At the ML-DFT-r2SCAN level, orthorhombic BaSrIn2Ga2Ag4 [#35] shows a width of hyperbolic range of 0.000 eV.
At the ML-DFT-r2SCAN level, monoclinic Mg6PdZn5 [#10] shows a width of hyperbolic range of 0.000 eV.
At the ML-DFT-r2SCAN level, LaNi3Sn2 [P6/mmm] shows a width of hyperbolic range of 0.000 eV.
At the ML-DFT-r2SCAN level, trigonal Hf2TaNb3Ga3Ni [#150] shows a width of hyperbolic range of 0.000 eV.
According to ML-DFT-r2SCAN, Ta2Ti3Al5Pd8 [I4/mmm] has a width of hyperbolic range of 0.000 eV.
At the ML-DFT-r2SCAN level, monoclinic Y3AuIn3 [#12] shows a width of hyperbolic range of 0.000 eV.
According to ML-DFT-r2SCAN, Ca6Y3Pd4Pt2 [P4/mbm] has a width of hyperbolic range of 0.000 eV.
At the ML-DFT-r2SCAN level, rhombohedral Ca9Ag15As [#166] shows a width of hyperbolic range of 0.000 eV.